ML-r2SCAN predicts that Mg₆SnBi₂ (Pn3̄, #201) has an ω_p of 2.53 eV.

ML-r2SCAN+rVV10 predicts that Fm-3m HoAs(100) on I-42d AgInSe2(110) (remark: this method failed a lab check) has a separation work of 0.72 J/m².

ML-r2SCAN+rVV10 predicts that a tin(100)/hafnium silicate (100) stack (remark: this method failed a lab check) has an ideal work of separation (W_sep) of 0.53 J/m².

ML-r2SCAN+rVV10 with HSE06 band edges predicts that WSi₂N₄ monolayer in contact with tin(101) (remark: this method failed a lab check) has an electron injection barrier of 1.09 eV.

ML-HSE06 gives Ca2P2Se6 (R-3) a predicted band-gap energy of 3.14 eV.

ML-r2SCAN predicts that LaMoO4Cl (P-1) has a low-frequency dielectric constant of 10.8.

ML-r2SCAN gives ErHfCrCu2O6 (Pmm2) an incompressibility of 160 GPa.

ML-r2SCAN+rVV10 predicts that Fr3RbCu2P2 (Pm) has a hole effective mass m_p* of 1.51 m_e.

ML-r2SCAN gives Cu₃PTe₂S₂ (P4̄2c, #112) an ε_elec from r2SCAN of 12.8.

ML-r2SCAN gives Lu₂TiSn₈O₂₁ (Cmcm, #63) (remark: without LO-TO splitting) a highest phonon wavenumber at q = 0 (without LO–TO splitting) of 775 cm^-1.

ML-HSE06 gives Ti₇Nb₄AlS₅Cl₄ (R3m, #160) a predicted band-gap energy of 0.00 eV.

ML-r2SCAN+U+rVV10 predicts that Sn₂(C₂O₄)(HPO₄)₂·2H₂O (P1̄, #2) (remark: without LO-TO splitting) has a highest phonon wavenumber at q = 0 (without LO–TO splitting) of 3659 cm^-1.

ML-r2SCAN predicts that a neutral N vacancy in N2Co2AgGa5 (P4/mbm) (N-rich) has a ΔE_f of 0.71 eV.

ML-r2SCAN predicts that Ba₇(SiP₂)₃F₈ (C2/m, #12) has an ε_elec from r2SCAN of 5.12.

ML-HSE06 predicts that BeGaSiP₃ (Cc, #9) has a predicted band-gap energy of 1.94 eV.

ML-r2SCAN+rVV10 predicts that C12H8Br2MnN4 (Pnnm) has a hole effective mass m_p* of 6.8 m_e.

ML-r2SCAN+rVV10 predicts that CsHf7AlCN6 (P2/m) has a shear modulus μ of 88 GPa.

ML-r2SCAN gives CaGa7FeSi3Ni15 (P-62m) an enthalpy of formation of -0.39 eV atom⁻¹.

ML-r2SCAN+rVV10 with HSE06 band edges predicts that Pb(111) on BaO(001) (rock salt structure) has an electron injection barrier of 1.45 eV.

ML-r2SCAN predicts that amorphous C55Nb36La9 oxide (remark: a learned potential made the glass) has a low-frequency dielectric constant of 12.3.

ML-r2SCAN gives KSrCuH₄ (P2₁/m, #11) an ε_elec from r2SCAN of 3.60.

ML-r2SCAN predicts that a dilute Zn impurity in face-centered cubic Pd has a solution enthalpy referenced to the pure solute element of -1.49 eV.

ML-HSE06 predicts that LaCuTe₂ (P2₁/c, #14) has an electronic part of the relative permittivity (ε_el) of 10.5.

ML-HSE06 + spin-orbit coupling predicts that the In₀.₅₆₂₅Ga₀.₄₃₇₅P₀.₂₅Sb₀.₇₅/In₀.₈₁₂₅Al₀.₁₈₇₅As₀.₇₅P₀.₂₅ interface, pseudomorphic on InP(001) (remark: this method failed a lab check) has a CBO (In₀.₈₁₂₅Al₀.₁₈₇₅As₀.₇₅P₀.₂₅ − In₀.₅₆₂₅Ga₀.₄₃₇₅P₀.₂₅Sb₀.₇₅) of -0.32 eV.

ML-r2SCAN predicts that MnSr on amorphous Al2O3 (remark: a learned potential made the glass; this method failed a lab check) has an EWF of 3.28 eV.

ML-r2SCAN predicts that Au₄Ga₃Sn (Pmm2, #25) has an ω_p of 6.71 eV.

ML-HSE06 gives a copper vacancy defect (Vac_Cu) in LiSrCuO₂ (C2/c, #15) (remark: further charges may be stable) a (+/0) CTL above the VBM of 0.25 eV.

ML-r2SCAN+rVV10 gives Pm-3m YbIn(110) on P63/mmc MoSe2(0001) (remark: this method failed a lab check) a separation work of 0.79 J/m².

ML-r2SCAN+U predicts that K2MnAs2O7 (P-421m) (at 300 K) has a phonon thermal conductivity of the isotopically pure crystal of 0.77 W/m-K.

ML-r2SCAN+rVV10 predicts that Ba₃GeI₂ (Fddd, #70) has a predicted band-gap energy of 0.36 eV.

ML-r2SCAN+D3 gives the (001) surface plane of Rb₂Se₂ (Pmma, #51) a surface energy per unit area of 0.20 J/m².

ML-optB86b-vdW gives Hf₁₂Sc₆P₃Se₁₇ (C2/m, #12) an enthalpy of formation of -1.48 eV atom⁻¹.